Task: estimate the ML model of a dielectric-dependent hybrid + SOC result for PbHfO<sub>3</sub>/Y<sub>x</sub>Bi<sub>1−x</sub>ScO<sub>3</sub> (x = 0.5), (001) orientation, at the in-plane lattice constant of SrTiO<sub>3</sub> (remark: this method failed a lab check).
Answer: band offset VBM(PbHfO<sub>3</sub>) − VBM(Y<sub>0.5</sub>Bi<sub>0.5</sub>ScO<sub>3</sub>) -0.14 eV

Task: estimate the ML-r2SCAN+rVV10 with HSE06 band edges result for the cubic SnTe(100)/monoclinic TaON(11-1) interface.
Answer: band offset VBM(SnTe) − VBM(TaON) 2.94 eV